crystal  symmetry  method  Debye temperature [K]
ordered TiGe0.5Si0.5  P21/m, no. 11  ML-DFT-r2SCAN  547
Li2FeBSe4  Amm2, no. 38  ML-DFT-r2SCAN  224
ordered Al0.75Ga0.25Sb  P63/mmc, no. 194  ML-r2SCAN+rVV10  250
CsCu3Te2  Ima2, no. 46  ML-DFT-r2SCAN  168
K2SrMn(NO2)6  Fmmm, no. 69  ML-DFT-r2SCAN  328
RbAg3O2  C2/m, no. 12  ML-DFT-r2SCAN  164
MnC2S2  P-1, no. 2  ML-r2SCAN+rVV10  309
SrCaBa2Ir  Fmm2, no. 42  ML-DFT-r2SCAN  132